Estimated by a model fitted to DFT

estimated r2SCAN+rVV10 run on CaSO4(001) covered by LuVO4(100) finished: work of interfacial separation = 0.5 J/m^2